Predictions of a model fitted to DFT for known or invented materials:

[ML-r²SCAN] NbZn2ScO6 in R3: F_vib including zero-point energy at 298 K = 34 meV atom⁻¹
[ML-r2SCAN+U] orthorhombic YMnInO5 in Pbam: F_vib including zero-point energy at 298 K = 45 meV atom⁻¹
[ML-r2SCAN+rVV10] monoclinic Nb2MgSnSe2S2 in C2: F_vib including zero-point energy at 298 K = -9 meV atom⁻¹
[ML-r2SCAN+rVV10] monoclinic P7H7BO6Co in C2/c: F_vib including zero-point energy at 298 K = 119 meV atom⁻¹
[ML-r2SCAN+rVV10] HfZrTe2Se8 in P1: F_vib including zero-point energy at 298 K = -44 meV atom⁻¹
[ML-r2SCAN+U] tetragonal CoNi(SeO4)2 in I-4m2: F_vib including zero-point energy at 298 K = 45 meV atom⁻¹
[ML-r²SCAN] rhombohedral ZnMg2ScO6 in R3: F_vib including zero-point energy at 298 K = 41 meV atom⁻¹
[ML-r²SCAN] monoclinic FeTaO4 in C2/m: F_vib including zero-point energy at 298 K = 44 meV atom⁻¹
[ML-r²SCAN] rhombohedral AgYS2 in R-3m: F_vib including zero-point energy at 298 K = -33 meV atom⁻¹
[ML-r2SCAN+rVV10] hexagonal Te5Sb3 in P63/mcm: F_vib including zero-point energy at 298 K = -74 meV atom⁻¹
[ML-r2SCAN+rVV10] orthorhombic As3PSe2 in Fmmm: F_vib including zero-point energy at 298 K = -32 meV atom⁻¹
[ML-r²SCAN] cubic In6SnWSe8 in F-43m: F_vib including zero-point energy at 298 K = -55 meV atom⁻¹
[ML-r²SCAN] tetragonal YAgCr2O8 in I-4m2: F_vib including zero-point energy at 298 K = 36 meV atom⁻¹
[ML-r²SCAN] monoclinic Y2In3Cu2 in C2/m: F_vib including zero-point energy at 298 K = -46 meV atom⁻¹
[ML-r2SCAN+U] monoclinic Ni2ZrO4 in P2/c: F_vib including zero-point energy at 298 K = 39 meV atom⁻¹
[ML-r²SCAN] tetragonal Ag2AuInS4 in I-4: F_vib including zero-point energy at 298 K = -41 meV atom⁻¹
[ML-r²SCAN] orthorhombic Mg3Ni2Si2 in Fmm2: F_vib including zero-point energy at 298 K = 5 meV atom⁻¹
[ML-r²SCAN] monoclinic CaAl2O(BO3)2 in Cc: F_vib including zero-point energy at 298 K = 81 meV atom⁻¹
[ML-r²SCAN] tetragonal PdAuIn4 in P4/mmm: F_vib including zero-point energy at 298 K = -60 meV atom⁻¹
[ML-r²SCAN] hexagonal Ba3InRuSbO9 in P63mc: F_vib including zero-point energy at 298 K = 17 meV atom⁻¹
[ML-r²SCAN] monoclinic Ac2Si2S7 in Pc: F_vib including zero-point energy at 298 K = -4 meV atom⁻¹
[ML-r²SCAN] cubic MgIr3 in Pm-3m: F_vib including zero-point energy at 298 K = -26 meV atom⁻¹
[ML-r²SCAN] monoclinic RbK3Mg2Sn2 in Pm: F_vib including zero-point energy at 298 K = -63 meV atom⁻¹
[ML-r2SCAN+rVV10] orthorhombic KInBr4 in Pnna: F_vib including zero-point energy at 298 K = -73 meV atom⁻¹
[ML-r²SCAN] tetragonal Cr5As4 in I4/m: F_vib including zero-point energy at 298 K = -13 meV atom⁻¹
[ML-r2SCAN+U+rVV10] monoclinic MnAlNi2BO6 in C2/m: F_vib including zero-point energy at 298 K = 66 meV atom⁻¹
[ML-r2SCAN+U] Hf8CoO6 in P63cm: F_vib including zero-point energy at 298 K = 8 meV atom⁻¹
[ML-r²SCAN] monoclinic TlAsF4 in P21: F_vib including zero-point energy at 298 K = -25 meV atom⁻¹
[ML-r²SCAN] orthorhombic SrB4S7 in Pmn21: F_vib including zero-point energy at 298 K = 45 meV atom⁻¹
[ML-r²SCAN] tetragonal Sr2CuCrPO3 in P4/nmm: F_vib including zero-point energy at 298 K = 13 meV atom⁻¹
[ML-r²SCAN] Ba2AlTaO6 in C2/c: F_vib including zero-point energy at 298 K = 32 meV atom⁻¹
[ML-r²SCAN] tetragonal LaZnSbS in P4/nmm: F_vib including zero-point energy at 298 K = -40 meV atom⁻¹